ML-r²SCAN+rVV10 predicts that melt-quenched amorphous Hf38Si28N15C19 (2.394 g/cc) (remark: a learned potential made the glass) has an E of 170 GPa.

ML-r²SCAN+rVV10 gives melt-quenched amorphous Sb16In14Se70 (remark: a learned potential made the glass) an E of 22.2 GPa.

ML-r²SCAN+rVV10 predicts that amorphous Si96C4 oxynitride with 25% N (remark: a learned potential made the glass) has an E of 105 GPa.

ML-DFT (r2SCAN) predicts that a-Co60Fe16B19Mg5 (remark: a learned potential made the glass; the modulus is about 15% above a fully relaxed glass's) has an E of 166 GPa.

ML-DFT (r2SCAN) gives a-Co71B16Ba13 (remark: a learned potential made the glass; the modulus is about 15% above a fully relaxed glass's) an E of 77 GPa.

ML-r²SCAN+rVV10 predicts that melt-quenched amorphous 44.7B2O3–37.4SiO2–17.9Ta2O5 (mol%) (remark: a learned potential made the glass) has an E of 48.1 GPa.

ML-r²SCAN+rVV10 predicts that melt-quenched amorphous 38.6Al2O3–25.4Li2O–24.6SiO2–11.4P2O5 (mol%) (remark: a learned potential made the glass) has an E of 89 GPa.

ML-r²SCAN+rVV10 gives amorphous Bi62B38 oxide (remark: a learned potential made the glass) an E of 46.9 GPa.

ML-r²SCAN+rVV10 gives melt-quenched amorphous In7Ga4Te89 (remark: a learned potential made the glass) an E of 20.4 GPa.

ML-r²SCAN+rVV10 predicts that melt-quenched amorphous Ag29In13Se58 (remark: a learned potential made the glass) has an E of 34.2 GPa.

ML-r²SCAN+rVV10 predicts that melt-quenched amorphous 74.2SnO2–25.8Al2O3 (mol%) (remark: a learned potential made the glass) has an E of 147 GPa.

ML-r²SCAN+rVV10 predicts that melt-quenched amorphous 45.7Ta2O5–45TiO2–9.3La2O3 (mol%) (remark: a learned potential made the glass) has an E of 95 GPa.

ML-r²SCAN+rVV10 predicts that melt-quenched amorphous Sn0.94Na0.06O0.505N0.937 (remark: a learned potential made the glass) has an E of 96 GPa.

ML-DFT (r2SCAN) predicts that melt-quenched amorphous Fe29B41Zr24Hf6 (remark: a learned potential made the glass; the modulus is about 15% above a fully relaxed glass's) has an E of 174 GPa.

ML-r²SCAN+rVV10 gives melt-quenched amorphous Ta89H11 (2.746 g/cc) (remark: a learned potential made the glass) an E of 203 GPa.

ML-DFT (r2SCAN) gives amorphous W54B39Hf7 (remark: a learned potential made the glass; the modulus is about 15% above a fully relaxed glass's) an E of 292 GPa.

ML-DFT (r2SCAN) gives melt-quenched amorphous Co60N24B16 (remark: a learned potential made the glass; the modulus is about 15% above a fully relaxed glass's) an E of 169 GPa.

ML-r²SCAN+rVV10 gives melt-quenched amorphous Sb55Ge8Se23Te14 (remark: a learned potential made the glass) an E of 25.9 GPa.

ML-r²SCAN+rVV10 gives amorphous Si73Ti15Sr12 oxide (remark: a learned potential made the glass) an E of 64 GPa.

ML-r²SCAN+rVV10 gives amorphous B57N35H8 at 2.382 g/cm³ (remark: a learned potential made the glass) an E of 262 GPa.

ML-r²SCAN+rVV10 gives melt-quenched amorphous 38.9Al2O3–48.6HfO2–12.5ZrO2 (mol%) (remark: a learned potential made the glass) an E of 153 GPa.

ML-r²SCAN+rVV10 gives amorphous C51Si41H8 at 2.365 g/cm³ (remark: a learned potential made the glass) an E of 203 GPa.

ML-r²SCAN+rVV10 gives melt-quenched amorphous 54.7HfO2–29.1SiO2–12.8Y2O3–3.5La2O3 (mol%) (remark: a learned potential made the glass) an E of 113 GPa.

ML-r²SCAN+rVV10 gives amorphous C64B36 at 2.777 g/cm³ (remark: a learned potential made the glass) an E of 464 GPa.

ML-r²SCAN+rVV10 predicts that amorphous Al69Mg18Nb13 oxide (remark: a learned potential made the glass) has an E of 138 GPa.

ML-r²SCAN+rVV10 gives melt-quenched amorphous La17S73Se10 (remark: a learned potential made the glass) an E of 21.7 GPa.

ML-DFT (r2SCAN) predicts that a-Fe54Co29Ti17 (remark: a learned potential made the glass; the modulus is about 15% above a fully relaxed glass's) has an E of 144 GPa.

ML-r²SCAN+rVV10 predicts that melt-quenched amorphous 49.4ZrO2–17.6P2O5–32.9HfO2 (mol%) (remark: a learned potential made the glass) has an E of 97 GPa.

ML-r²SCAN+rVV10 gives amorphous Fe42Si29Mg25La4 oxynitride with 13% N (remark: a learned potential made the glass) an E of 103 GPa.

ML-r²SCAN+rVV10 predicts that melt-quenched amorphous 31TeO2–28ZrO2–25GeO2–16HfO2 (mol%) (remark: a learned potential made the glass) has an E of 75 GPa.

ML-r²SCAN+rVV10 predicts that amorphous Si68H8N14C10 at 2.339 g/cm³ (remark: a learned potential made the glass) has an E of 129 GPa.

ML-r²SCAN+rVV10 predicts that melt-quenched amorphous Zr0.75Hf0.25O1.714N0.19 (remark: a learned potential made the glass) has an E of 146 GPa.